Values estimated by a neural network for real and hypothetical materials (not calculations):

* ordered Na₀.₂₅Li₂.₇₅P [P3m1], substitutional terbium on the sodium site: ML-r²SCAN+rVV10 with HSE06 band edges (remark: further charges may be stable; 4f levels left out) (0/+1) defect level above the top of the valence band 1.63 eV